Surrogate-model predictions

diamond cubic silicon, Cr interstitial complexed with a Bi substitutional | ML-estimated HSE06 | binding energy Eb (energy cost of separating the pair) for neutral defects: 0.26 eV
wurtzite gallium nitride, N vacancy defect complexed with substitutional F on the N site | ML-predicted HSE06 | binding energy Eb (energy cost of separating the pair) for neutral defects: 0.84 eV
4H-silicon carbide, N interstitial complexed with substitutional Br on the C site | surrogate HSE06 | binding energy Eb (energy cost of separating the pair) for EF = Ev + Eg/2: 1.43 eV
m-zirconia, substitutional P on the Zr site complexed with substitutional In on the Zr site | surrogate HSE06 | binding energy Eb (energy cost of separating the pair) for Fermi level at the host's own trapped hole's level: 0.25 eV
m-hafnium oxide, substitutional Zr on the Hf site complexed with substitutional P on the O site | estimated HSE06 | binding energy Eb (energy cost of separating the pair) for neutral defects: 0.06 eV
tungstenite (tungsten disulfide) (P6₃/mmc, no. 194), Ni interstitial complexed with a S vacancy defect | estimated HSE06 | binding energy Eb (energy cost of separating the pair) for (Vac_{S}–Niᵢ)⁺ formed from Vac_{S}⁰ + Niᵢ⁺: 0.71 eV
α-alumina (R-3c, no. 167), Li interstitial complexed with substitutional Ta on the Al site | ML-estimated HSE06 | binding energy Eb (energy cost of separating the pair) for (Ta_{Al}–Liᵢ)²⁺ formed from Ta_{Al}⁺ + Liᵢ⁺: -0.26 eV
low quartz (silica), Na interstitial complexed with substitutional P on the Si site | estimated HSE06 | binding energy Eb (energy cost of separating the pair) for EF = Ev + Eg/2: -1.29 eV
HfZrO4 (Pc), N on O's site next to Si on Zr's site, an ordered alloy | estimated HSE06 | binding energy Eb (energy cost of separating the pair) for Fermi level at the host's own trapped hole's level: 2.78 eV
h-boron nitride, substitutional Li on the B site complexed with substitutional Li on the B site | surrogate HSE06 | binding energy Eb (energy cost of separating the pair) for (Li_{B}–Li_{B})⁺ formed from Li_{B}⁰ + Li_{B}⁺: 2.89 eV
wurtzite aluminum nitride, N self-interstitial complexed with the H interstitial | surrogate HSE06 | binding energy Eb (energy cost of separating the pair) for (Hᵢ–Nᵢ)²⁻ formed from Hᵢ⁻ + Nᵢ⁻: 0.43 eV
cubic zinc telluride, Zn vacancy defect complexed with substitutional Cu on the Zn site | ML-estimated HSE06 | binding energy Eb (energy cost of separating the pair) for (Cu_{Zn}–Vac_{Zn})⁻ formed from Cu_{Zn}⁰ + Vac_{Zn}⁻: 0.3 eV